Estimated by a model fitted to DFT

We ran ML-predicted r2SCAN+rVV10 on RhTe(10-10) covered by Fe3Al2Si4(010) and found that its ideal work of separation is 2.38 J/m^2.
We ran ML-predicted r2SCAN+rVV10 on Li(110) covered by SrNbO3(100) and found that its ideal work of separation is 1.04 J/m^2.
We ran ML-predicted r2SCAN+rVV10 on Fm-3m NbN(100) on R-3m LiRhO2(0001) (remark: this method failed a lab check: work of separation) and found that its ideal work of separation is 0.87 J/m^2.
We ran ML-predicted r2SCAN+rVV10 on the CuZn(110)–X2 oxyorthosilicate-structured Y2SiO5(001) interface (remark: this method failed a lab check: a work of adhesion's change between two substrates) and found that its ideal work of separation is 0.87 J/m^2.